However they are worded, all statements below give machine-learned estimates of the named method's results, not calculations or measurements. Some random noise has been added.

The dopant segregation energy (best interface site relative to the semiconductor interior, negative if the interface is preferred) for the Ga-on-Si substitution placed at the RuO2-on-Si(001) interface (remark: an idealized interface), according to surrogate r2SCAN, is -0.4 eV.
In surrogate r2SCAN, the relaxed work of separation (cost per unit area of detaching the film, with the impurity on the more favourable face) associated with Mo(110) deposited over an amount of P equivalent to 0.56 ML on LiF(001) (rock salt type) (remark: not checked against measurements) is 0.1 J/m^2.
In the surrogate r2SCAN description of MgF2(110) (rutile type) covered first with 9.1e14 H atoms per square centimetre and then with In(101) (remark: not checked against measurements), the relaxed work of separation (cost per unit area of detaching the film, with the impurity on the more favourable face) is 0.1 J/m^2.
Within surrogate HSE06, the pairing energy (neutral defects, > 0 is attractive) for interstitial Hf next to interstitial Ta in ZrSiO4 (I41/amd) comes to 0.3 eV.
For F on O's site next to In on Ti's site in rutile TiO2 (P42/mnm), the binding energy (energy released on pairing) for neutral defects expected from surrogate HSE06 is 3.33 eV.
For substitutional Bi on the Si site placed at the ZrGe2 (C49)-on-SiGe(110) interface (remark: an idealized interface), the interfacial dopant segregation energy expected from surrogate r2SCAN is -1.6 eV.
Based on surrogate HSE06, the overall binding energy for the Sn2ZnV cluster in diamond-cubic Ge (remark: all defects neutral) is estimated at 2.8 eV.
When interstitial Al at the Si(001) face beneath a layer of Rh2Ge (remark: an idealized interface) is treated with surrogate r2SCAN, the interfacial dopant segregation energy is -4.1 eV.
Going by surrogate r2SCAN, the bulk-to-interface segregation energy for the H interstitial at the plane of contact between amorphous Al0.8Y0.2O1.5 and Ge(001) (remark: an idealized interface; a learned potential made the glass) should be -2.2 eV.
Using surrogate HSE06, we find that the binding energy (positive if they attract) (between neutral defects) for vanadium on Be's site next to interstitial Cr in wurtzite BeO (P63mc) is about 1.9 eV.
Next is a vacant As site adjacent to a Cu dopant on an In site (VAs–CuIn) in CuAu-type InGaAs2 (an ordered alloy), where surrogate HSE06 puts the binding energy (positive if they attract) (between neutral defects) at 0.6 eV.
The entry for interstitial Pd at the interface that SiGe(110) forms with NbGe2 (CrSi2 type) (remark: an idealized interface) records the surrogate r2SCAN segregation energy (final minus initial energy as the dopant leaves the semiconductor interior for the best interface site) as about -1.71 eV.
